Q: What does ML-r²SCAN+rVV10 give for Rh(111) on In2O3(01−12) (corundum structure) (remark: this method failed a lab check)?
A: The work of separation is 2.1 J/m².

Q: What does ML-r²SCAN with hybrid band edges give for a 4H-SiC channel with an amorphous Ca₀.₆Hf₀.₄O₁.₀₂N₀.₂₅ dielectric (remark: a learned potential made the glass; this method failed a lab check)?
A: The electron barrier is -0.1 eV.